# Machine-learning estimates for real and hypothetical materials

CuCl(110) covered by CaIn₂P₂(0001); ML-r2SCAN+rVV10 (remark: this method failed a lab check); ideal work of separation: 1.18 J m⁻²
NaHoS₂(101̄4) covered by LaSF(001); ML-r2SCAN+rVV10 (remark: this method failed a lab check); ideal work of separation: 1.01 J m⁻²
ZnFe₂O₄(111) covered by MgAg(110); ML-r2SCAN+rVV10 (remark: this method failed a lab check); ideal work of separation: 2.34 J m⁻²
orthorhombic CsPbBr₃(010) covered by RuAl(100), lattice match 2; ML-r2SCAN+rVV10 (remark: this method failed a lab check); ideal work of separation: 1.67 J m⁻²
Cu₂ZnSnS₄(100) covered by SnTe(100); ML-r2SCAN+rVV10 (remark: this method failed a lab check); ideal work of separation: 0.60 J m⁻²
hexagonal MoTe₂(0001) covered by AlAs(110); ML-r2SCAN+rVV10 (remark: this method failed a lab check); ideal work of separation: 0.26 J m⁻²
P21/c Pd7Se2(10-1) on Fm-3m BaF2(111), fit 3; ML-r2SCAN+rVV10 (remark: this method failed a lab check); ideal work of separation: 0.56 J m⁻²
P4/nmm HfSiS(001) on P21/c CaTiSiO5(100); ML-r2SCAN+rVV10 (remark: this method failed a lab check); ideal work of separation: 0.45 J m⁻²